Surrogate-model predictions for known or invented materials

1. Ca-Rh-Ag compound Ca3RhAg2 [Cmmm, orthorhombic]: ML-r2SCAN product of electrical resistivity ρ and carrier mean free path λ 17.7 ×10⁻¹⁶ Ω m²
2. Al-Sn-Bi compound AlSn2Bi [P3m1, trigonal]: ML-r2SCAN+rVV10 product of electrical resistivity ρ and carrier mean free path λ 63.8 ×10⁻¹⁶ Ω m²
3. SrGa5NiPt2 [P63mc]: ML-r2SCAN product of electrical resistivity ρ and carrier mean free path λ 15.5 ×10⁻¹⁶ Ω m²
4. Ca-Ni-Fe-Zn compound Ca2NiFeZn [Imm2, orthorhombic]: ML-r2SCAN product of electrical resistivity ρ and carrier mean free path λ 21.6 ×10⁻¹⁶ Ω m²
5. Sc3AuIn3Ge2 (scandium gold indium germanide) [Pbam, orthorhombic]: ML-r2SCAN product of electrical resistivity ρ and carrier mean free path λ 22.5 ×10⁻¹⁶ Ω m²
6. V8Ge2C3P3 [P-3m1, trigonal]: ML-r2SCAN product of electrical resistivity ρ and carrier mean free path λ 19.1 ×10⁻¹⁶ Ω m²
7. BaSrRhGe [R3m]: ML-r2SCAN+rVV10 product of electrical resistivity ρ and carrier mean free path λ 20.0 ×10⁻¹⁶ Ω m²
8. Ba4Ca4Cu3Pd3 [R-3m]: ML-r2SCAN product of electrical resistivity ρ and carrier mean free path λ 33.8 ×10⁻¹⁶ Ω m²
9. Hf2PTe2 [R-3m]: ML-r2SCAN+rVV10 product of electrical resistivity ρ and carrier mean free path λ 24.7 ×10⁻¹⁶ Ω m²
10. Ca-Sr-Cu-Au compound Ca4SrCu2Au [I4/mmm, tetragonal]: ML-r2SCAN product of electrical resistivity ρ and carrier mean free path λ 16.7 ×10⁻¹⁶ Ω m²
11. Ca-Sc-Rh compound Ca5ScRh6 [Cmmm, orthorhombic]: ML-r2SCAN product of electrical resistivity ρ and carrier mean free path λ 11.5 ×10⁻¹⁶ Ω m²
12. ScZr4As5 (scandium zirconium arsenide) [Immm, orthorhombic]: ML-r2SCAN product of electrical resistivity ρ and carrier mean free path λ 13.7 ×10⁻¹⁶ Ω m²
13. MoB4 (molybdenum boride) [P4/mbm, tetragonal]: ML-r2SCAN product of electrical resistivity ρ and carrier mean free path λ 28.3 ×10⁻¹⁶ Ω m²
14. Ca5Nb5O17 [Pnnm]: ML-r2SCAN product of electrical resistivity ρ and carrier mean free path λ 130 ×10⁻¹⁶ Ω m²
15. cubic Cs2AgTlCl6: ML-r2SCAN+rVV10 product of electrical resistivity ρ and carrier mean free path λ 107 ×10⁻¹⁶ Ω m²
16. SrZr2As3 (strontium zirconium arsenide) [P-4m2, tetragonal]: ML-r2SCAN product of electrical resistivity ρ and carrier mean free path λ 28.8 ×10⁻¹⁶ Ω m²